ML estimates (not first-principles results):

Task: estimate the ML-DFT-r2SCAN result for TlTaO₃ in P-1.
Answer: static relative permittivity 28.3

Task: estimate the ML-DFT-r2SCAN result for Be2Ge2AsP3 in C2.
Answer: static relative permittivity 11.2

Task: estimate the ML-DFT-r2SCAN result for LaClF₂ in Cmcm.
Answer: static relative permittivity 11.5

Task: estimate the ML-r²SCAN and r²SCAN+rVV10 result for LiH₆SeO₆F in R3.
Answer: static relative permittivity 4.97